Estimates, from a fitted model

# ML-estimated specific resistance [μΩ-cm]; ML-estimated melting point [K]; ML-estimated highest optical phonon frequency [cm^-1]
Nb2CSe: 58 2275 620
EuFeGe3: 112 1207 270
Hf0.2Pd3Ti1.8: 109 1607 260
Ti3GeC1.88Si0.12: 26.3 2423 670
LaCuIn4: 26.3 1049 180
MnNi3Ge: 78 1370 300
Cr0.96Mn0.04: 23.4 1996 330
PrIrIn: 84 1657 190
Cr2Si (space group No. 140): 110 1862 460
Ti4Te2O: 307 1749 460
Rh1.45Pb1.55: 29.9 1252 180
Ta3Si: 99 2625 310
In2Pd8S: 30.6 1402 260
CeAsOsO: 600 2099 460
Ni3FeN0.9Si0.1 (space group No. 221): 113 1343 570
ErMo2N: 57 2152 540
LiAl3: 6.7 945 350
Dy7Fe2Se2 (space group No. 44): 277 1460 200
Er2Mn6Cr2Ge3C6: 108 1726 700
Dy3GaC: 130 1822 360
Cd0.3In0.7: 11.9 419 120
YMgSi (space group No. 186): 72 1695 340
IrO3 (space group No. 221): 27.3 1348 670
Ba2Pt17: 31.7 1966 190
Cd2Ga5: 20.5 424 200
Er2Ni2Pb: 35.7 1412 210
Ru5GeB2: 98 1920 580
NiIrScGe: 125 1791 270
Ni2PbSc: 63 1510 230
MgH2Pb: 44.3 650 1200
LuNiSi3: 36.8 1599 410
Li4Mo (space group No. 166): 31.1 690 420